Estimates, from a fitted model

For each compound: ML-estimated static dielectric constant; ML-estimated Debye temperature Θ_D [K]; ML-estimated melting point [K]
CoTeSO6: 9 332 978
CaCo3Ti4S12: 35 383 1343
LaTeO3 [Pnma]: 17 310 1611
Li5Co3GaNb3S16: 10 316 1197
Sr4LaB3S10: 11 279 1354
BaPd3O4 [Pm-3n]: 15 364 1674
K3Zr2Cl3O13: 8 300 928
ZrMgNa2O4: 13 605 2064